Values estimated by a neural network (not calculations):

According to ML-DFT-r2SCAN, the (100) facet of rubidium dysprosium copper selenide (RbDy$_2$CuSe$_4$) (Cmcm) (from the bulk band edges) (remark: 4f levels left out) has a valence band maximum below the vacuum level of 4.37 eV.
According to ML-DFT-HSE06, the (011) surface of BaLaCoO4 (P212121) (from the bulk band edges) has a valence band maximum below the vacuum level of 5.04 eV.
At the ML-DFT-r2SCAN level, the (011) surface of K2SrCu(NO2)6 (Fmmm) (from the bulk band edges) shows a valence band maximum below the vacuum level of 5.44 eV.
At the ML-DFT-r2SCAN level, the RbF·H$_2$O (011) surface (Pmma) (from the bulk band edges) shows a valence band maximum below the vacuum level of 6.50 eV.
At the ML-DFT-r2SCAN level, the AsPSiZn (001) surface (I2$_1$2$_1$2$_1$) (from the bulk band edges) shows a valence band maximum below the vacuum level of 5.63 eV.
At the ML-DFT-HSE06 level, the (011) surface of BaGe2PN5 (P212121) (from the bulk band edges) shows a valence band maximum below the vacuum level of 5.00 eV.
At the ML-r2SCAN+rVV10 level, the (011) facet of yttrium strontium scandium selenide (YSrScSe$_4$) (Imma) (from the bulk band edges) shows a valence band maximum below the vacuum level of 4.28 eV.
At the ML-r2SCAN+U level, the Mg$_3$O$_{24}$P$_6$V$_4$ (21$\bar{2}$) surface (P$\bar{1}$) (from the bulk band edges) shows a valence band maximum below the vacuum level of 6.10 eV.
At the ML-DFT-r2SCAN level, the beta-K2SO4-type Cl$_4$Cs$_2$Zn (110) surface (from the bulk band edges) shows a valence band maximum below the vacuum level of 7.15 eV.
According to ML-DFT-r2SCAN, the BNi$_2$SbZr$_2$ (001) surface (I$\bar{4}$2d) (from the bulk band edges) has a valence band maximum below the vacuum level of 4.35 eV.
According to ML-DFT-HSE06, the (010) facet of tin titanium oxide (SnTiO$_4$) (Cmmm) (from the bulk band edges) has a valence band maximum below the vacuum level of 8.41 eV.
At the ML-DFT-HSE06 level, the Ca$_6$Nb$_5$O$_{24}$Sr$_4$Y (10$\bar{1}$4) surface (R3) (from the bulk band edges) shows a valence band maximum below the vacuum level of 6.52 eV.
According to ML-DFT-HSE06, the CdO$_4$Se$_2$ (10$\bar{1}$) surface (C2/c) (from the bulk band edges) has a valence band maximum below the vacuum level of 7.11 eV.
According to ML-DFT-HSE06, the HO$_8$Rb$_3$Te$_2$ (100) surface (C2/m) (from the bulk band edges) has a valence band maximum below the vacuum level of 6.43 eV.
According to ML-DFT-HSE06, the Ga$_2$S$_2$Se$_2$Sr (101) surface (Fddd) (from the bulk band edges) has a valence band maximum below the vacuum level of 6.60 eV.
At the ML-DFT-HSE06 level, the (100) facet of potassium cadmium bromide (K$_4$CdBr$_6$) (P2$_1$/m) (from the bulk band edges) shows a valence band maximum below the vacuum level of 6.41 eV.
According to ML-DFT-HSE06, the AlBCs$_2$O$_8$Ti$_2$ (101) surface (I$\bar{4}$2d) (from the bulk band edges) has a valence band maximum below the vacuum level of 6.83 eV.
According to ML-DFT-HSE06, the AlN$_2$OP (010) surface (Cc) (from the bulk band edges) has a valence band maximum below the vacuum level of 7.33 eV.
According to ML-r2SCAN+rVV10, the (0001) facet of rubidium erbium tantalum chloride (Rb$_3$Er$_2$Ta$_3$Cl$_{18}$) (P$\bar{3}$m1) (from the bulk band edges) (remark: 4f levels left out) has a valence band maximum below the vacuum level of 4.53 eV.
At the ML-DFT-HSE06 level, the BCo$_2$O$_5$Sc (100) surface (Pbam) (from the bulk band edges) shows a valence band maximum below the vacuum level of 6.10 eV.
At the ML-DFT-r2SCAN level, the (11-21) surface of Si3N4 (P31c) (from the bulk band edges) shows a valence band maximum below the vacuum level of 6.78 eV.
According to ML-r2SCAN+rVV10, the (100) surface of In3AlSb4 (P-43m) (from the bulk band edges) has a valence band maximum below the vacuum level of 4.57 eV.
According to ML-DFT-r2SCAN, the (111) surface of Mg2Ge5O12 (Fmmm) (from the bulk band edges) has a valence band maximum below the vacuum level of 7.63 eV.
At the ML-DFT-HSE06 level, the (20$\bar{1}$) facet of silver hafnium fluoride (AgHfF$_6$) (C2/m) (from the bulk band edges) shows a valence band maximum below the vacuum level of 10.04 eV.